Machine-learning estimates, not calculations

Sr₂B₂O₅ (100) (P2₁/c)/CoAsS (120) (Pca2₁) interface
functional: estimated r2SCAN+rVV10
work of separation: 0.71 J/m²

Mg(0001) on ZrSiO4(101) (zircon structure)
functional: estimated r2SCAN+rVV10
remark: this method failed a lab check: a work of adhesion's change between two substrates
work of separation: 1.28 J/m²

LaRh₂ (110) (Fd-3m)/Ti₅Si₃ (10-11) (P6₃/mcm) interface
functional: estimated r2SCAN+rVV10
work of separation: 4.02 J/m²

I4/mcm Co2B(211) on Cmcm HfSi2(010)
functional: estimated r2SCAN+rVV10
work of separation: 4.58 J/m²

LuS (100) (Fm-3m)/NbO (100) (Pm-3m) interface
functional: estimated r2SCAN+rVV10
work of separation: 1.79 J/m²

BaNb₂O₆ (010) (C222₁)/GeTe (11-20) (R3m) interface
functional: estimated r2SCAN+rVV10
work of separation: 0.55 J/m²

TbHg (100) (Pm-3m)/Cu₃TaTe₄ (100) (P-43m) interface
functional: estimated r2SCAN+rVV10
remark: this method failed a lab check: work of separation
work of separation: 1.92 J/m²

MoN (10-11) (P6₃mc)/WC (11-20) (P-6m2) interface
functional: estimated r2SCAN+rVV10
work of separation: 4.64 J/m²

Fd-3m ZnAl2S4(110) on Cmc21 Sr2Nb2O7(010)
functional: estimated r2SCAN+rVV10
work of separation: 0.72 J/m²

NbAu₂ (10-10) (P6/mmm)/Mo₂B (001) (I4/mcm) interface
functional: estimated r2SCAN+rVV10
work of separation: 5.17 J/m²

Cr₃C₂ (001) (Pnma)/PbSe (100) (Fm-3m) interface
functional: estimated r2SCAN+rVV10
remark: this method failed a lab check: work of separation
work of separation: 2.23 J/m²

Cr(110) on LiCl(110) (rock salt structure)
functional: estimated r2SCAN+rVV10
remark: this method failed a lab check: a work of adhesion's change between two substrates
work of separation: 0.75 J/m²

FePd (001) (P4/mmm)/YScO₃ (001) (Pnma) interface
functional: estimated r2SCAN+rVV10
remark: this method failed a lab check: work of separation
work of separation: 2.17 J/m²

Na (110) (Im-3m)/Hf₃Si₂ (100) (P4/mbm) interface
functional: estimated r2SCAN+rVV10
work of separation: 1.17 J/m²

Ce (001)/N-terminated MoN (11−20)
functional: estimated r2SCAN+rVV10
remark: this method has passed no lab check, and failed one on pairs that react
work of separation: 3.46 J/m²

Tm (10-10) (P6₃/mmc)/MgI₂ (0001) (P-3m1) interface
functional: estimated r2SCAN+rVV10
remark: this method failed a lab check: work of separation
work of separation: 0.58 J/m²

W₂C (010) (Pbcn)/KI (110) (Fm-3m) interface
functional: estimated r2SCAN+rVV10
remark: this method failed a lab check: work of separation
work of separation: 0.94 J/m²

P6/mmm NdGa2(0001) on Fm-3m Cs2ZrCl6(100)
functional: estimated r2SCAN+rVV10
remark: this method failed a lab check: work of separation
work of separation: 0.42 J/m²

Rh(111) on TeO2(101) (paratellurite structure)
functional: estimated r2SCAN+rVV10
remark: this method failed a lab check: a work of adhesion's change between two substrates
work of separation: 1.17 J/m²

Pm-3m SrTiO3(100) on Pm-3m K3OI(100)
functional: estimated r2SCAN+rVV10
work of separation: 2.48 J/m²

Fm-3m GdSb(100) on I4/m Ti5Te4(110)
functional: estimated r2SCAN+rVV10
work of separation: 0.96 J/m²

CuSbS₂ (001) (Pnma)/As₂Te₃ (001) (C2/m) interface
functional: estimated r2SCAN+rVV10
work of separation: 0.35 J/m²

Cr (110)/α-silicon nitride-structured Si₃N₄ (10−10)
functional: estimated r2SCAN+rVV10
remark: this method failed its lab check
work of separation: 2.65 J/m²

P63mc CuI(10-10) on Fm-3m Li2O(111)
functional: estimated r2SCAN+rVV10
work of separation: 0.21 J/m²

Pnma SrHfO3(010) on P42/mnm GeO2(100)
functional: estimated r2SCAN+rVV10
work of separation: 1.34 J/m²

MoSi₂ (101) (I4/mmm)/NiAl (110) (Pm-3m) interface
functional: estimated r2SCAN+rVV10
work of separation: 3.53 J/m²

La (111)/MgF₂ (100)
functional: estimated r2SCAN+rVV10
remark: this method failed a lab check: a work of adhesion's change between two substrates
work of separation: 0.57 J/m²

Ce (111)/Ta₂C (0001)
functional: estimated r2SCAN+rVV10
remark: this method has passed no lab check, and failed one on pairs that react
work of separation: 3.61 J/m²

CdSe (11-20) (P6₃mc)/SrWO₄ (112) (I4₁/a) interface
functional: estimated r2SCAN+rVV10
work of separation: 0.58 J/m²

TmNiSb (100) (F-43m)/CuAlTe₂ (001) (I-42d) interface
functional: estimated r2SCAN+rVV10
work of separation: 1.85 J/m²

Pm-3m FeNi3(100) on P63/mmc Sc2O2S(0001)
functional: estimated r2SCAN+rVV10
remark: this method failed a lab check: work of separation
work of separation: 1.69 J/m²

HfGe₂ (021) (Cmcm)/Re (0001) (P6₃/mmc) interface
functional: estimated r2SCAN+rVV10
work of separation: 3.53 J/m²